the interface between Pd(111) and WO$_3$(001) (monoclinic tungsten trioxide type) was studied in ML-r2SCAN+rVV10, where its equilibrium interfacial distance d$_0$ equals 1.82 Å.